In what follows, the ML-estimated longitudinal sound velocity of the indium tin telluride InSnTe3 is taken as 2.71 km·s⁻¹.